ZnGeN₂ (100) on CaPdF₆ (01-12); ML-r²SCAN+rVV10 with HSE06 band edges; hole barrier from ZnGeN₂ into CaPdF₆ 2.5 eV
Cu₂ZnGeS₄ (001) on GaP (110); ML-r²SCAN+rVV10 with HSE06 band edges; hole barrier from Cu₂ZnGeS₄ into GaP 0.6 eV
MgGeAs₂ (001) on SrMnO₃ (100); ML-r²SCAN+rVV10 with HSE06 band edges; hole barrier from MgGeAs₂ into SrMnO₃ 1.5 eV
AlGaN₂ (100) [wurtzite (11-20)] on SnO₂ (100); ML-r²SCAN+rVV10 with HSE06 band edges; hole barrier from AlGaN₂ into SnO₂ 1.1 eV
RbAlF₄ (001) on FeAs₂ (010); ML-r²SCAN+rVV10 with HSE06 band edges; hole barrier from RbAlF₄ into FeAs₂ -1.9 eV
B₂O₃ (01-11) on ZrGeTe₄ (010); ML-r²SCAN+rVV10 with HSE06 band edges; hole barrier from B₂O₃ into ZrGeTe₄ -4.9 eV
MgMoN₂ (10-10) on SrBi₂Ta₂O₉ (100); ML-r²SCAN+rVV10 with HSE06 band edges; hole barrier from MgMoN₂ into SrBi₂Ta₂O₉ 3.5 eV
Sb₂AsS₂ (20-1) on SiO₂ (101) [I-42d]; ML-r²SCAN+rVV10 with HSE06 band edges; hole barrier from Sb₂AsS₂ into SiO₂ 4.6 eV